To the reader: each result here is what a machine-learned model estimates the named functional would give, not a calculation or measurement. Some random noise has been added.

The ML-predicted r2SCAN functional places the impurity-modified work of separation for the Ag (001)-on-Al-terminated Ti₂AlN (0001) (211 MAX structure) interface carrying Mn at a dose of 1.4e15 cm^-2 (remark: not checked against measurements) at 2.46 J/m².
The work of separation (relaxed, with the impurity staying on whichever surface gives the lower energy) obtained with ML-predicted r2SCAN for the Ni (111)-on-Ti-terminated Ti₃AlC₂ (0001) (312 MAX structure) interface carrying an amount of Mn equivalent to 0.14 ML (remark: not checked against measurements) is 5.3 J/m².
The ML-predicted r2SCAN prediction for the impurity-modified work of separation of Pd (111)/ZrO₂ (110) (polar orthorhombic hafnia structure) with H at a coverage of 0.91 ML between film and substrate (remark: not checked against measurements) is 0.8 J/m².
Method: ML-predicted r2SCAN; property: relaxed interfacial work of separation; structure: an overlayer of V (110) on La₂SiO₅ (1̄01) (X1 oxyorthosilicate structure) with F impurities at 5.5e14 cm⁻² at the buried interface (remark: not checked against measurements); value: 1.07 J/m².
As for the Ta (110)/Ti-terminated Ti₅Si₃ (0001) (Mn5Si3 structure) junction incorporating C at an areal density of 11.2 nm^-2 (remark: not checked against measurements), the work of separation after relaxation with ML-predicted r2SCAN comes out at about 3.8 J/m².
Entry for a layer of Bi (0001) on a substrate of Sc-terminated ScB₂ (0001) (aluminium diboride structure) with C at a coverage of 1.14 ML sandwiched between them (remark: not checked against measurements): ML-predicted r2SCAN interfacial work of separation (both surfaces relaxed, impurity retained by the one that binds it more strongly) = 0.7 J/m².
The relaxed work of separation (impurity left on the energetically preferred surface) that ML-predicted r2SCAN assigns to VSi-terminated V₃Si (001) (A15 structure) coated with Al₃Sc (111), with Cl at 2.3 atoms per nm² at the boundary (remark: not checked against measurements) is 1.22 J/m².
For an interface holding O at a dose of 6.2e14 cm^-2 between Al₃Sc (111) and TiSi₂ (010) (C49 structure) (remark: not checked against measurements), the relaxed separation work (lower of the values for leaving the impurity on the film or on the substrate) at the ML-predicted r2SCAN level of theory is 1.66 J/m².
System: the In (101)/RuSi (110) (caesium chloride structure) interface with a sheet density of 1.4e15 Cr atoms per cm² (remark: this method has passed no lab check, and failed one on pairs that react); functional: ML-predicted r²SCAN+rVV10; work of separation (relaxed separated slabs minus the joined interface, per unit area, with the impurity on its preferred side): 3.2 J/m².
We consider a layer of Cd (0001) on a substrate of LiTaO₃ (112̄0) (lithium niobate structure) with an amount of N equivalent to 0.27 ML sandwiched between them (remark: not checked against measurements), for which the ML-predicted r2SCAN relaxed work of adhesion is 0.5 J/m².
The ML-predicted r²SCAN+rVV10 result for the relaxed work of separation (cost per unit area of detaching the film, with the impurity on the more favourable face) of Nb (110) on YF₃ (010) (β-YF3 structure) with O at 8.4 atoms per nm² trapped beneath the film (remark: this method failed a lab check: a work of adhesion's change between two substrates) is 0.69 J/m².
